The numbers that follow are not calculations or measurements: all are machine-learned estimates of what the specified method would give. Some random noise has been added.

According to surrogate r2SCAN, the relaxed work of adhesion for rhombohedral oxyfluoride-type YOF(0001) coated with CuAu(101), with 1.3e15 Mg atoms per square centimetre at the boundary (remark: not checked against measurements) equals 0.5 J/m2.
[surrogate r2SCAN+rVV10] The work of adhesion (energy per area to part the interface into relaxed surfaces, leaving the impurity where the energy is lower) for a layer of Cu(111) on a substrate of B-ended aluminium diboride-type HfB2(0001) with N impurities at 3.9e14 cm⁻² sandwiched between them (remark: this method has passed no lab check, and failed one on pairs that react) is 3.0 J/m2.
The short answer is that the surrogate r2SCAN relaxed work of adhesion for the Nb(110)/rock salt-type TiN(110) interface after the addition of an amount of N equivalent to 0.73 ML (remark: not checked against measurements) is 1.6 J/m2.
Evaluating the relaxed film-substrate work of separation for an interface holding 8.3 atoms/nm² of B between Au(001) and Si-ended CoSi(111) (FeSi structure) (remark: not checked against measurements) with surrogate r2SCAN gives 2.0 J/m2.
The entry for Ta(110)/anti-rutile-type Ti2N(111) with 6.2 atoms/nm² of Mg between film and substrate (remark: this method has passed no lab check, and failed one on pairs that react) records the surrogate r2SCAN+rVV10 interfacial work of separation as 1.92 J/m².
The table lists the surrogate r2SCAN relaxed interfacial work of separation for ZnO(11-20) (wurtzite structure) coated with Pt(111), with F at 0.85 monolayer coverage at the boundary (remark: not checked against measurements) as 1.2 J/m2.
Estimated relaxed separation energy per unit area for the In(101)/TiSi2(010) (C54 structure) stack with O at an areal density of 4.9 nm^-2 between the layers (remark: not checked against measurements) (surrogate r2SCAN): about 0.9 J/m².
Here the relaxed interfacial work of separation for the Mo(110)/MnP-type PtSi(111) interface with 1.4e15 atoms/cm² of F (remark: this method has passed no lab check, and failed one on pairs that react) is given by surrogate r2SCAN+rVV10 as 0.5 J/m2.
Turning to a layer of Ga(010) on a substrate of polar orthorhombic hafnia-type ZrO2(110) with an amount of S equivalent to 0.58 ML sandwiched between them (remark: not checked against measurements), the surrogate r2SCAN work of adhesion (energy per area to part the interface into relaxed surfaces, leaving the impurity where the energy is lower) amounts to 1.0 J/m².
